tetragonal ordered CaGa0.25Al0.75 (P4mm); ML-r2SCAN; interconnect figure of merit ρλ 16.7 ×10⁻¹⁶ Ω m²
tetragonal Ca2 Pd1 (I4/mmm); ML-r2SCAN; interconnect figure of merit ρλ 24.9 ×10⁻¹⁶ Ω m²
tetragonal Au6 Sn1 Zn1 (I4mm); ML-r2SCAN; interconnect figure of merit ρλ 11.7 ×10⁻¹⁶ Ω m²
tetragonal Ge1 Pt4 (P4/mmm); ML-r2SCAN; interconnect figure of merit ρλ 11.5 ×10⁻¹⁶ Ω m²
tetragonal La1 Mg6 Sc1 (P4/mmm); ML-r2SCAN; interconnect figure of merit ρλ 17.5 ×10⁻¹⁶ Ω m²
orthorhombic Ga1 Sn1 (Imm2); ML-r2SCAN; interconnect figure of merit ρλ 9.7 ×10⁻¹⁶ Ω m²
orthorhombic Ga2 Ni1 Si1 Y2 (Amm2); ML-r2SCAN; interconnect figure of merit ρλ 19.5 ×10⁻¹⁶ Ω m²
Sc4Mo5Ga (P4/mmm); ML-r2SCAN; interconnect figure of merit ρλ 10.7 ×10⁻¹⁶ Ω m²
orthorhombic La3 Mg1 Zn1 (Fmmm); ML-r2SCAN; interconnect figure of merit ρλ 23.2 ×10⁻¹⁶ Ω m²
orthorhombic P1 Zn5 Zr6 (Cmmm); ML-r2SCAN; interconnect figure of merit ρλ 22.8 ×10⁻¹⁶ Ω m²
trigonal B2 Ge1 Ir9 La3 (P-3m1); ML-r2SCAN; interconnect figure of merit ρλ 21.2 ×10⁻¹⁶ Ω m²
tetragonal Cu5 Ga4 Pt4 (I4/m); ML-r2SCAN; interconnect figure of merit ρλ 13.8 ×10⁻¹⁶ Ω m²
orthorhombic Au2 Pd1 Y1 (Cmcm); ML-r2SCAN; interconnect figure of merit ρλ 17.2 ×10⁻¹⁶ Ω m²
hexagonal Sn1 Sr5 Zr5 (P-6m2); ML-r2SCAN; interconnect figure of merit ρλ 47.4 ×10⁻¹⁶ Ω m²
rhombohedral Al1 Ca2 In16 (R3m); ML-r2SCAN; interconnect figure of merit ρλ 18.8 ×10⁻¹⁶ Ω m²
tetragonal Au2 Ni1 Rh1 (I4/mmm); ML-r2SCAN; interconnect figure of merit ρλ 10.2 ×10⁻¹⁶ Ω m²